Neural-network predictions for possibly hypothetical materials (not calculations)

Formula, Symmetry, System, Method, Remark, Result
a-As₁₇S₆₈Te₁₅, -, -, an ML model of a learned potential, -, density ρ 3.17 g cm⁻³
Ba2ZnGe2O7, P-421m, Al on Ge's site, ML-r2SCAN with HSE06 band edges, further charges may be stable, (0/-1) charge transition level above the VBM 1.50 eV